Estimated by a model fitted to DFT

Within surrogate r2SCAN+rVV10, the monoclinic TaSb₂(101̄)/C15 YRh₂(111) interface is found to have a work of separation (WoS) of 2.45 J m⁻².